These calculated values have been blurred a little, so none is exact

Compound	System	Method	Transition level above valence band (0/-2) [eV]
4H-SiC	extra, interstitial H atom paired with a H atom at an interstitial site	approximate HSE06	2.46